amorphous Al<sub>2</sub>O<sub>3</sub> with a largely disordered AgOs metal gate / ML-r2SCAN (remark: a learned potential made the glass) / unrelaxed work of separation: 0.93 J/m^2
amorphous Al<sub>2</sub>O<sub>3</sub> with a crystalline NbPt metal gate, with 7 interfacial O atoms per nm² / ML-r2SCAN (remark: a learned potential made the glass) / unrelaxed work of separation: 2.51 J/m^2
Nb3Si on amorphous Al2O3 with 2 O/nm² between them / ML-r2SCAN (remark: a learned potential made the glass) / unrelaxed work of separation: 2.43 J/m^2
crystalline Mo3Pd on amorphous HfSiO4 with 4.5 O/nm² between them / ML-r2SCAN (remark: a learned potential made the glass) / unrelaxed work of separation: 1.47 J/m^2
amorphous Al<sub>2</sub>O<sub>3</sub> with a crystalline PdLu metal gate / ML-r2SCAN (remark: a learned potential made the glass) / unrelaxed work of separation: 3.18 J/m^2
amorphous HfSiO<sub>4</sub> with a crystalline HfC metal gate / ML-r2SCAN (remark: a learned potential made the glass) / unrelaxed work of separation: 1.23 J/m^2
amorphous ZrO<sub>2</sub> with a W<sub>3</sub>V metal gate / ML-r2SCAN (remark: a learned potential made the glass) / unrelaxed work of separation: 3.32 J/m^2
crystalline HfWC2 on amorphous ZrO2 / ML-r2SCAN (remark: a learned potential made the glass) / unrelaxed work of separation: 2.20 J/m^2
amorphous HfO<sub>2</sub> with an Os<sub>3</sub>W metal gate / ML-r2SCAN (remark: a learned potential made the glass) / unrelaxed work of separation: 2.46 J/m^2
amorphous ZrO<sub>2</sub> with an Al<sub>3</sub>In metal gate / ML-r2SCAN (remark: a learned potential made the glass) / unrelaxed work of separation: 1.77 J/m^2
amorphous HfO<sub>2</sub> with an AgSn metal gate, with 7 interfacial O atoms per nm² / ML-r2SCAN (remark: a learned potential made the glass) / unrelaxed work of separation: 2.93 J/m^2
amorphous HfO<sub>2</sub> with a crystalline HfPtC<sub>2</sub> metal gate, with 2 interfacial O atoms per nm² / ML-r2SCAN (remark: a learned potential made the glass) / unrelaxed work of separation: 3.46 J/m^2
amorphous Al<sub>2</sub>O<sub>3</sub> with a Ni<sub>3</sub>Y metal gate / ML-r2SCAN (remark: a learned potential made the glass) / unrelaxed work of separation: 2.44 J/m^2
amorphous ZrO<sub>2</sub> with a W metal gate, with 7 interfacial O atoms per nm² / ML-r2SCAN (remark: a learned potential made the glass) / unrelaxed work of separation: 3.01 J/m^2
amorphous HfSiO<sub>4</sub> with a crystalline WC metal gate / ML-r2SCAN (remark: a learned potential made the glass) / unrelaxed work of separation: 0.84 J/m^2
amorphous ZrO<sub>2</sub> with a crystalline W<sub>3</sub>VN<sub>4</sub> metal gate / ML-r2SCAN (remark: a learned potential made the glass) / unrelaxed work of separation: 2.49 J/m^2
amorphous HfO<sub>2</sub> with a crystalline IrTiN<sub>2</sub> metal gate, with 4.5 interfacial O atoms per nm² / ML-r2SCAN (remark: a learned potential made the glass) / unrelaxed work of separation: 4.22 J/m^2
amorphous ZrO<sub>2</sub> with a LuTa metal gate / ML-r2SCAN (remark: a learned potential made the glass) / unrelaxed work of separation: 4.28 J/m^2
amorphous Al<sub>2</sub>O<sub>3</sub> with a WGe metal gate / ML-r2SCAN (remark: a learned potential made the glass) / unrelaxed work of separation: 0.64 J/m^2
amorphous Al<sub>2</sub>O<sub>3</sub> with a crystalline RuW metal gate, with 2 interfacial O atoms per nm² / ML-r2SCAN (remark: a learned potential made the glass) / unrelaxed work of separation: 2.17 J/m^2
ScHf on amorphous Al2O3 / ML-r2SCAN (remark: a learned potential made the glass) / unrelaxed work of separation: 4.17 J/m^2
amorphous ZrO<sub>2</sub> with a largely disordered La<sub>3</sub>Ni metal gate / ML-r2SCAN (remark: a learned potential made the glass) / unrelaxed work of separation: 4.26 J/m^2
crystalline Ti3PbC4 on amorphous ZrO2 / ML-r2SCAN (remark: a learned potential made the glass) / unrelaxed work of separation: 1.69 J/m^2
amorphous HfSiO<sub>4</sub> with a crystalline W<sub>3</sub>Zr metal gate / ML-r2SCAN (remark: a learned potential made the glass) / unrelaxed work of separation: 2.49 J/m^2